Output of a DFT surrogate for materials that may not exist.

According to ML-DFT (r2SCAN), tetragonal AlTiTaO6 (space group #102) has a hole mass of 1.74 m_e.
According to ML-DFT (r2SCAN), Al4BCP (space group Imma) has a hole mass of 0.50 m_e.
At the ML-r²SCAN+U level, tetragonal CaTiO(PO4) (space group #113) shows a hole mass of 20.3 m_e.
At the ML-r²SCAN+rVV10 level, orthorhombic CaSbO2I (space group #63) shows a hole mass of 1.31 m_e.
According to ML-r²SCAN+rVV10, HfS2Br2 (space group R-3m) has a hole mass of 1.36 m_e.
At the ML-r²SCAN+U level, trigonal YCoTeO6 (space group #163) shows a hole mass of 6.7 m_e.
According to ML-r²SCAN+U, triclinic CrSiF6 (space group #2) has a hole mass of 20.8 m_e.
According to ML-DFT (r2SCAN), hexagonal K2LiRuI6 (space group #176) has a hole mass of 2.77 m_e.